{"compound": "Sr2CoGa6", "space_group": "Fm-3m", "method": "ML-r2SCAN meta-GGA", "electronic density of states at the Fermi level N(EF) [per eV per atom]": 0.360}
{"compound": "Ni4CuSb", "space_group": "Cmmm, No. 65", "method": "ML-r2SCAN meta-GGA", "electronic density of states at the Fermi level N(EF) [per eV per atom]": 0.664}
{"compound": "LaTiCS", "space_group": "P-3m1, No. 164", "method": "ML-r2SCAN meta-GGA", "electronic density of states at the Fermi level N(EF) [per eV per atom]": 0.373}
{"compound": "Pd3Cu2Sb2", "space_group": "Cmce, No. 64", "method": "ML-r2SCAN meta-GGA", "electronic density of states at the Fermi level N(EF) [per eV per atom]": 0.340}
{"compound": "LaNiCuIn2", "space_group": "P4/nmm, No. 129", "method": "ML-r2SCAN meta-GGA", "electronic density of states at the Fermi level N(EF) [per eV per atom]": 0.71}
{"compound": "Ti3Ta2In3", "space_group": "Pmmm, No. 47", "method": "ML-r2SCAN meta-GGA", "electronic density of states at the Fermi level N(EF) [per eV per atom]": 0.611}
{"compound": "Zr2Co2Ag", "space_group": "P4/mbm, No. 127", "method": "ML-r2SCAN meta-GGA", "electronic density of states at the Fermi level N(EF) [per eV per atom]": 0.653}
{"compound": "FeTa2Te4", "space_group": "P-3m1", "method": "ML-r2SCAN+rVV10", "electronic density of states at the Fermi level N(EF) [per eV per atom]": 0.448}
{"compound": "La5AgGa2", "space_group": "I4/mcm, No. 140", "method": "ML-r2SCAN meta-GGA", "electronic density of states at the Fermi level N(EF) [per eV per atom]": 0.96}
{"compound": "HoHfZnP4Pd2", "space_group": "Pmm2, No. 25", "method": "ML-r2SCAN meta-GGA", "electronic density of states at the Fermi level N(EF) [per eV per atom]": 0.247}
{"compound": "Ta2Sc2N3", "space_group": "C2/m", "method": "ML-r2SCAN meta-GGA", "electronic density of states at the Fermi level N(EF) [per eV per atom]": 0.293}
{"compound": "Sr8ZnIn2", "space_group": "C2/m, No. 12", "method": "ML-r2SCAN meta-GGA", "electronic density of states at the Fermi level N(EF) [per eV per atom]": 0.469}
{"compound": "Hf8AgCu3", "space_group": "P4/mmm", "method": "ML-r2SCAN meta-GGA", "electronic density of states at the Fermi level N(EF) [per eV per atom]": 0.456}
{"compound": "Sr2RhAg3Sb4", "space_group": "P-4m2, No. 115", "method": "ML-r2SCAN meta-GGA", "electronic density of states at the Fermi level N(EF) [per eV per atom]": 0.454}
{"compound": "Y12HfZn5In46Cu6", "space_group": "Cm, No. 8", "method": "ML-r2SCAN meta-GGA", "electronic density of states at the Fermi level N(EF) [per eV per atom]": 0.336}
{"compound": "Ba2InAg4Sn3", "space_group": "P-4m2", "method": "ML-r2SCAN meta-GGA", "electronic density of states at the Fermi level N(EF) [per eV per atom]": 0.468}
{"compound": "Ca6Mg3In11Au2F", "space_group": "P-62m, No. 189", "method": "ML-r2SCAN meta-GGA", "electronic density of states at the Fermi level N(EF) [per eV per atom]": 0.290}
{"compound": "Ba2Zn3Ga8Fe3Cu12Pd2", "space_group": "P-6m2, No. 187", "method": "ML-r2SCAN meta-GGA", "electronic density of states at the Fermi level N(EF) [per eV per atom]": 0.429}
{"compound": "Ru8SnSb2", "space_group": "Immm, No. 71", "method": "ML-r2SCAN meta-GGA", "electronic density of states at the Fermi level N(EF) [per eV per atom]": 0.666}
{"compound": "Pd12Cu3Zn", "space_group": "P4/mmm, No. 123", "method": "ML-r2SCAN meta-GGA", "electronic density of states at the Fermi level N(EF) [per eV per atom]": 1.04}
{"compound": "La2IrPdGe4", "space_group": "Amm2", "method": "ML-r2SCAN meta-GGA", "electronic density of states at the Fermi level N(EF) [per eV per atom]": 0.439}
{"compound": "LaCd4Al8", "space_group": "I4/mmm, No. 139", "method": "ML-r2SCAN meta-GGA", "electronic density of states at the Fermi level N(EF) [per eV per atom]": 0.384}
{"compound": "Y2CoP4PdRu2", "space_group": "P-4m2", "method": "ML-r2SCAN meta-GGA", "electronic density of states at the Fermi level N(EF) [per eV per atom]": 0.409}
{"compound": "ZrNbRh2", "space_group": "P4/mmm, No. 123", "method": "ML-r2SCAN meta-GGA", "electronic density of states at the Fermi level N(EF) [per eV per atom]": 0.77}